Crystal; Symmetry; Theory; Estimated band gap [eV]
GaV3N; Cmcm, No. 63; ML-r2SCAN meta-GGA; 0.0
Zn6Pt3Ba2; P-62m, No. 189; ML-r2SCAN meta-GGA; 0.0
ZrSiSe; P63/mmc; ML-r2SCAN+rVV10; 0.0
TiTa2N3; Immm; ML-DFT (PBEsol); 0.0
CrBa6Sb5S10; P-3m1, No. 164; ML-r2SCAN+rVV10; 0.1
Pt5Hf3; Cmmm, No. 65; ML-r2SCAN meta-GGA; 0.0
C16H23N3O6; P3m1, No. 156; ML-r2SCAN+rVV10; 3.5
PdCe2SrO6; P2_1/c, No. 14; ML-r2SCAN meta-GGA; 1.3